Estimates for ideal, clean interfaces

tetragonal Y2BiO2(101)/cubic GaP(111)B | ML-r2SCAN+rVV10 (remark: this method failed a lab check: work of separation) | interfacial work of separation: 1.63 J/m^2
orthorhombic IrGe(011)/cubic NaCl(100) | ML-r2SCAN+rVV10 (remark: this method failed a lab check: work of separation) | interfacial work of separation: 0.38 J/m^2